triclinic BeSiAg₂Se₆ (P1) was studied in ML-r2SCANh (remark: without LO-TO splitting), where its highest Γ-point phonon frequency equals 565 cm-1.

the Ba/CdZnTe₂(001) contact was studied in ML-r2SCAN, where its interfacial energy σ equals -3.92 J m⁻².

Ra diffusion via vacancies in triclinic RaTaO₄ (P-1) (ion charge: 2, path: the easiest) was studied in ML-HSE06 on a learned potential's paths, where its migration barrier E_m equals 1.17 eV.

Within ML-r2SCAN, a (01-11)-oriented trigonal InAlP₂ surface (P3m1) (from the bulk band edges) is found to have an ionization potential of 5.44 eV.

Within ML-r2SCAN, the Ta(Li) alloy at 450 K is found to have a free energy of solute segregation to grain boundaries of -0.88 eV.

amorphous B₀.₅₃Al₀.₄₇Ox was studied in ML-r2SCAN+rVV10 (remark: a learned potential made the glass), where its energy of formation from the elements equals -2.83 eV per atom.

Within ML-HSE06, a (110) slab of orthorhombic BiNi₂O₂(NO₄) (Cmcm) (from the bulk band edges) is found to have an ionization potential of 6.92 eV.

Within ML-r2SCAN+rVV10, the BAs(100)/SrSnO₃(001) interface (remark: this method failed a lab check) is found to have a work of separation of 2.62 J m⁻².

Within ML-r2SCAN+rVV10, a (51-2)-oriented monoclinic LiCu₃HfTe₄ surface (Cm) is found to have a surface formation energy of 0.46 J m⁻².

Within an ML model of the study of adsorption in HSE06 (starting from r2SCAN+rVV10's structures), a (110)-oriented tetragonal NaNiNbO₄ surface (P4₃22) is found to have an adsorption energy E_ads of CO calculated with the HSE06 hybrid functional of -0.49 eV.

tetragonal SrNd₂Sc₂O₇ (I4/mmm) was studied in ML-r2SCAN, where its formation energy equals -3.64 eV per atom.

orthorhombic CsRbTlBi (Imm2) was studied in ML-r2SCAN+rVV10, where its predicted energy gap equals 0.41 eV.

Within ML-r2SCAN+rVV10, amorphous Al₀.₅₁Hf₀.₃₁Zr₀.₁₈O₁.₇₅ (remark: a learned potential made the glass) is found to have an elastic modulus of 150 GPa.

crystalline Zr3LaN4 on amorphous Al2O3 was studied in ML-r2SCAN (remark: a learned potential made the glass; this method failed a lab check), where its EWF equals 3.14 eV.

HfThCd2Br12 (P1) was studied in ML-r2SCAN+rVV10 (remark: without LO-TO splitting), where its highest Γ-point phonon frequency equals 228 cm-1.

Within ML-DD-RSH-CAM, an O vacancy in triclinic TlGaSi₃O₈ (P-1) (remark: further charges may be stable) is found to have a (1-/0) charge transition level above the VBM of 6.36 eV.

Within ML-r2SCAN+U, CoFeSc2GaO7 (R-3m) is found to have a valence-band hole effective mass of 7.0 m0.

amorphous Y₀.₅₆Si₀.₃₆Al₀.₀₈O₁.₆₈ was studied in an ML model of a learned potential, where its ρ equals 4.11 g/cm³.

Pd14HfP (Amm2) was studied in ML-r2SCAN, where its resistivity ρ at 300 K equals 33.9 μΩ cm.

Within ML-r2SCAN, Ni5Mn2Al5Pd3 (R3m) is found to have a predicted energy gap of 0.00 eV.

Within ML-r2SCAN with HSE06's shift, amorphous Ge27Te63S10 (remark: a learned potential made the glass; this method failed a lab check) is found to have a predicted Tauc-plot optical bandgap of 0.63 eV.

In0.0625Ga0.9375As0.4375P0.5625/AlSb on GaAs(001) was studied in ML-HSE06 + spin-orbit coupling (remark: this method failed a lab check), where its conduction band offset ΔE_c (positive if lower in the first layer) equals -0.23 eV.

Within ML-r2SCAN, rhombohedral MgLa₄Al₂ (R-3m) is found to have a modulus of rigidity (G) of 21.7 GPa.

Within ML-r2SCAN+rVV10, orthorhombic Zn₂BiTe₂ (Immm) is found to have a predicted energy gap of 0.00 eV.

Within ML-HSE06, SrLa2MnCuO7 (P-1) is found to have a predicted energy gap of 2.18 eV.

hexagonal LaHgGe (P6₃mc) was studied in ML-r2SCAN+rVV10, where its formation energy equals -0.74 eV per atom.

the In₀.₂₅Ga₀.₇₅As₀.₁₈₇₅Sb₀.₈₁₂₅–Al₀.₇₅Ga₀.₂₅As₀.₂₅Sb₀.₇₅ heterointerface, coherently strained to (001)-oriented InAs was studied in ML-HSE06 + spin-orbit coupling (remark: this method failed a lab check), where its valence band offset ΔE_v (positive if lower in the second layer) equals 0.39 eV.

amorphous hafnium zirconium lanthanum oxynitride (Hf₀.₅₂Zr₀.₄₄La₀.₀₄O₀.₇₉₂N₀.₇₉₂) was studied in ML-r2SCAN+rVV10 (remark: a learned potential made the glass), where its ρ equals 7.91 g/cm³.

Within ML-HSE06, Cu vacancy in CaCu2Se2 (P-3m1) (remark: further charges may be stable) is found to have a (1-/0) charge transition level above the VBM of 0.01 eV.

Within ML-r2SCAN+rVV10, Ba6Sb3P (P21/c) is found to have an electron effective mass of 0.36 m0.

Within ML-RPBE, a (101)-oriented tetragonal Mg₃Cr₂F₁₂ surface (P-42₁m) is found to have a RPBE-calculated hydrogen adsorption energy ΔE_H* of -0.23 eV.

Within ML-r2SCAN+D3, amorphous As₀.₄₃Se₀.₂₂Te₀.₂₂Ga₀.₁₃ (remark: a learned potential made the glass) is found to have a predicted electronic gap not counting tail states of 1.27 eV.